Values estimated by a neural network for real and hypothetical materials (not calculations).

formula	theory	remark	E-modulus [GPa]
melt-quenched amorphous 51.4SiO2-34.3BaO-14.3B2O3 (mol%)	ML-r²SCAN+rVV10	a learned potential made the glass	47.0
a-Zr60W36Mo4	ML-r²SCAN	a learned potential made the glass; the modulus is about 15% above a fully relaxed glass's	90
amorphous Ta57Sr23W14Hf6 oxide	ML-r²SCAN+rVV10	a learned potential made the glass	68
a-Fe54Ba20Cr15Si11	ML-r²SCAN	a learned potential made the glass; the modulus is about 15% above a fully relaxed glass's	49.5
melt-quenched amorphous Si0.96Zr0.04O0.819N0.787	ML-r²SCAN+rVV10	a learned potential made the glass	160
melt-quenched amorphous Si40C60 (density 2.279 g/cm³)	ML-r²SCAN+rVV10	a learned potential made the glass	187
melt-quenched amorphous Ge42Te16Se42	ML-r²SCAN+rVV10	a learned potential made the glass	23.6
melt-quenched amorphous Zr64H36 (density 2.377 g/cm³)	ML-r²SCAN+rVV10	a learned potential made the glass	103
amorphous C97H3 at 2.440 g/cm³	ML-r²SCAN+rVV10	a learned potential made the glass	336
melt-quenched amorphous 86.5SiO2·9.4BaO·2.6Nb2O5·1.6B2O3	ML-r²SCAN+rVV10	a learned potential made the glass	57
a-Ni54W17B29	ML-r²SCAN	a learned potential made the glass; the modulus is about 15% above a fully relaxed glass's	186
amorphous Ni77Ta18B5	ML-r²SCAN	a learned potential made the glass; the modulus is about 15% above a fully relaxed glass's	140
a-Ni61W17B22	ML-r²SCAN	a learned potential made the glass; the modulus is about 15% above a fully relaxed glass's	170
melt-quenched amorphous 24.2In2O3-39.8GeO2-36SnO2 (mol%)	ML-r²SCAN+rVV10	a learned potential made the glass	102
amorphous Si88Mo12 oxynitride with 12% N	ML-r²SCAN+rVV10	a learned potential made the glass	81
melt-quenched amorphous 51.5B2O3-48.5CaO (mol%)	ML-r²SCAN+rVV10	a learned potential made the glass	60
amorphous Hf74Y15Nb9Zr2 oxide	ML-r²SCAN+rVV10	a learned potential made the glass	139
melt-quenched amorphous Si43N57 (density 2.800 g/cm³)	ML-r²SCAN+rVV10	a learned potential made the glass	265
melt-quenched amorphous Ti32In19Sb49	ML-r²SCAN+rVV10	a learned potential made the glass	54
melt-quenched amorphous B0.53Al0.25Si0.22O0.908N0.468	ML-r²SCAN+rVV10	a learned potential made the glass	95
amorphous Hf93La7 oxide	ML-r²SCAN+rVV10	a learned potential made the glass	144
amorphous Cu65La29Au6	ML-r²SCAN	a learned potential made the glass; the modulus is about 15% above a fully relaxed glass's	47.6
amorphous Si94Li6 oxide	ML-r²SCAN+rVV10	a learned potential made the glass	69
amorphous Si67La18Al15 oxide	ML-r²SCAN+rVV10	a learned potential made the glass	71
amorphous Ta46Hf30Zn14Si10 oxide	ML-r²SCAN+rVV10	a learned potential made the glass	104
amorphous Ni82Hf18 oxide	ML-r²SCAN+rVV10	a learned potential made the glass	115
melt-quenched amorphous 90ZrO2·10HfO2	ML-r²SCAN+rVV10	a learned potential made the glass	142
melt-quenched amorphous Ge45Si7Se48	ML-r²SCAN+rVV10	a learned potential made the glass	31.9
melt-quenched amorphous Ga10As22Te8Se60	ML-r²SCAN+rVV10	a learned potential made the glass	18.0
amorphous Si19Sb81	ML-r²SCAN+rVV10	a learned potential made the glass	34.5
a-Mo47Co43B10	ML-r²SCAN	a learned potential made the glass; the modulus is about 15% above a fully relaxed glass's	180
amorphous Co80Si20 oxide	ML-r²SCAN+rVV10	a learned potential made the glass	91